Estimated by a model fitted to DFT

Task: estimate the surrogate HSE06 result for a single Zr atom replacing Hf paired with the H interstitial at nearest-neighbour distance in HfO2 (Pca21).
Answer: binding energy of the neutral pair 0.1 eV